* Ba2MgZrS5 [Cmc21]: ML-r2SCAN+rVV10 hole effective mass 1.46 m_0
* P31c Ge3N4(10-10) on I4/m Ga2Te5(121), fit 3: ML-r2SCAN+rVV10 (remark: this method failed a lab check) work per unit area to separate the interface into two free surfaces 1.26 J m-2